Estimates, from a fitted model

For each compound: ML-estimated high-frequency permittivity; ML-estimated T_m [K]
YAgSe2 = 7.2, 1400
Ga2Cd3Si3O12 = 3.38, 1700
PbC2N2O2 = 3.93, 740
TbYO3 = 3.87, 2500
Pr1.54Nd0.46O3 = 4.38, 2300
Ge2Sb2Te4S (R-3m, No. 166) = 35.2, 790
Sb0.85As0.15F5 (P63/mmc) = 1.95, 360
Al0.9In0.1N = 4.34, 2400
kesterite Ag2ZnGeSe4 = 7.4, 1100
magnesium peroxide (MgO2) = 2.76, 1700
In4Al2S9 = 5.5, 1300
CsSn4I15 = 4.98, 480
scandium iodide (ScI3) = 4.79, 1000
InGaAs0.3Sb1.7 = 14.3, 880
MgAs2Sn = 9.4, 1100
BaTi4Cu3O12 = 6.2, 1800
HfFeNCl4 = 3.69, 840
Sc2Ge3N6 = 5.6, 1800
Fe2Br0.15O2.85 = 6.2, 1700
platinum(II) bromide (PtBr2) = 5.9, 680
potassium thiogallate (KGaS2) (C2/c, No. 15) = 4.02, 1200
I2Te = 9.0, 540
Cu0.6Ag0.4Br = 3.98, 660